Estimated by a model fitted to DFT

ML-estimated r²SCAN+rVV10 gives tetragonal Nb4N5(001) on monoclinic Ag2SiS3(001) (remark: this method failed a lab check: work of separation) a work of separation of 0.91 J/m².
ML-estimated r²SCAN+rVV10 gives V(110) on TiB(210) (FeB structure) (remark: this method has passed no lab check, and failed one on pairs that react) a work of separation of 4.79 J/m².
ML-estimated r²SCAN+rVV10 gives R-3 CaSnO3(01-12) on Pbcm TlF(001) a work of separation of 1.23 J/m².
ML-estimated r²SCAN+rVV10 gives hexagonal BaAg5(10-10) on tetragonal magnesium silicon arsenide (001) (remark: this method failed a lab check: work of separation) a work of separation of 1.49 J/m².